Machine-learning estimates, not calculations

ferroelectric orthorhombic HfO2, Sn on Hf's site next to Ti on Hf's site by ML-estimated HSE06 (remark: shallow levels aren't counted) → location of ε(-3/-4) above the valence band edge 5.49 eV